FeAsSe [P21/c], neutral As vacancy, As-rich by ML-r2SCAN+rVV10 -> formation energy 2.56 eV
Zr3TiMn8 [P3m1, trigonal], neutral Mn monovacancy, manganese chemical potential at its upper limit by ML-r²SCAN -> formation energy 2.13 eV
C9H6IN [P2_1/c, monoclinic], neutral N monovacancy, nitrogen chemical potential at its upper limit by ML-r²SCAN -> formation energy 2.13 eV
Ag3Ga2P3 [P-4m2, tetragonal], neutral Ag monovacancy, silver chemical potential at its upper limit by ML-r2SCAN+rVV10 -> formation energy 0.19 eV
Ga4NiAg3 [P4/mmm, tetragonal], neutral Ag monovacancy, silver chemical potential at its upper limit by ML-r²SCAN -> formation energy 0.03 eV
CaMoGa [I4_1md, tetragonal], neutral Ca monovacancy, calcium chemical potential at its upper limit by ML-r²SCAN -> formation energy 2.52 eV
SrMoO4 [I4_1/a, tetragonal], neutral Mo monovacancy, molybdenum chemical potential at its upper limit by ML-r²SCAN -> formation energy 12.80 eV
Hf3Zn2N [P4_132, cubic], neutral Zn monovacancy, zinc chemical potential at its upper limit by ML-r²SCAN -> formation energy 2.34 eV